Task: estimate the ML-HSEsol result for Ga3AsSe3 [I213, no. 199].
Answer: formation energy -0.60 eV per atom

Q: What does ML-DFT-r2SCAN give for the (001) surface of Fe4Rh [I4/mmm]?
A: The work function is 3.83 eV.

Task: estimate the ML-DFT-HSE06 result for the In3AsSe6 (010) surface [Cm, no. 8] (from the bulk band edges).
Answer: ionization energy 5.81 eV

Task: estimate the ML-DFT-PBEsol result for Hf2Bi [I4/mmm].
Answer: estimated band gap 0.00 eV